Machine-learning estimates, not calculations

{"compound": "3C-silicon carbide", "system": "F dopant on a Si site adjacent to a vacant C site (F_Si–Va_C)", "method": "ML-predicted HSE06", "binding energy Eb for F_Si[+] + Va_C[2+] -> (F_Si–Va_C)[3+] (positive = bound) [eV]": 1.3}
{"compound": "wurtzite GaN", "space_group": "P63mc", "system": "Te on N's site next to interstitial Co", "method": "ML-predicted HSE06", "binding energy Eb for p-type limit, EF = Ev (positive = bound) [eV]": -1.21}
{"compound": "ferroelectric orthorhombic hafnium oxide", "system": "Nb dopant on a Hf site adjacent to an interstitial Mn atom (Nb_Hf–Mn_i)", "method": "ML-HSE06", "binding energy Eb for Nb_Hf[2-] + Mn_i[2-] -> (Nb_Hf–Mn_i)[4-] (positive = bound) [eV]": 0.55}
{"compound": "α-alumina", "space_group": "No. 167", "system": "C dopant on an O site adjacent to a Na dopant on an Al site (C_O–Na_Al)", "method": "ML-predicted HSE06", "remark": "shallow levels aren't counted", "E(+/0) - E_VBM [eV]": 3.04}
{"compound": "beta-silicon nitride", "system": "Ge dopant on a Si site adjacent to a Lu dopant on a Si site (Ge_Si–Lu_Si)", "method": "ML-estimated HSE06", "remark": "shallow levels aren't counted", "E(+/0) - E_VBM [eV]": 0.2}
{"compound": "silicon (Si)", "system": "Ag at a substitutional site adjacent to Pt at a substitutional site (Ag_Si–Pt_Si)", "method": "estimated HSE06", "binding energy Eb for Ag_Si[0] + Pt_Si[+] -> (Ag_Si–Pt_Si)[+] (positive = bound) [eV]": 1.46}
{"compound": "monoclinic ordered Hf0.5Zr0.5O2", "space_group": "No. 7", "system": "interstitial Cr atom adjacent to an interstitial Mn atom (Cr_i–Mn_i), alloy with ordered site occupancy", "method": "ML-estimated HSE06", "binding energy Eb for Cr_i[-] + Mn_i[-] -> (Cr_i–Mn_i)[2-] (positive = bound) [eV]": 0.58}
{"compound": "alpha-quartz SiO2", "space_group": "P3221", "system": "Sn on Si's site next to Y on Si's site", "method": "ML-estimated HSE06", "remark": "shallow levels aren't counted", "E(0/-) - E_VBM [eV]": 2.28}
{"compound": "baddeleyite (zirconia)", "system": "Ga dopant on an O site adjacent to an Y dopant on a Zr site (Ga_O–Y_Zr)", "method": "estimated HSE06", "binding energy Eb for neutral pair from neutral constituents (positive = bound) [eV]": 2.95}